Surrogate-model predictions

| compound | space group | case | method | remark | result |
|---|---|---|---|---|---|
| β-silicon nitride | P6_3/m, No. 176 | Ta-Hf pair (Ta_Si–Hf_Si) | surrogate HSE06 | shallow levels aren't counted | (-/2-) charge transition level above the VBM 4.9 eV |
| β-gallium(III) oxide | - | S-I pair (S_O–I_O) | estimated HSE06 | shallow levels aren't counted | (5+/3+) charge transition level above the VBM 0.87 eV |
| rutile titania | - | Sc-N pair (Sc_Ti–N_O) | ML-estimated HSE06 | - | complex binding energy (positive means attraction) for neutral pair from neutral constituents 1.18 eV |
| silicon (Si) | - | Re diffusing interstitially, +2 charge state | ML-predicted r²SCAN | - | migration barrier 1.68 eV |